Estimates for ideal, clean interfaces

We ran surrogate r2SCAN+rVV10 on P-31m Ta2N(10-10) on Pnma FeB(001) and found that its ideal work of separation is 3.93 J m⁻².